Surrogate-model predictions

formula & theory & remark & ideal work of separation [J/m2] \\
\hline
tetragonal ZrSiS(001)/trigonal Se(10-10) & ML-estimated r²SCAN+rVV10 & this method failed a lab check: work of separation & 0.23 \\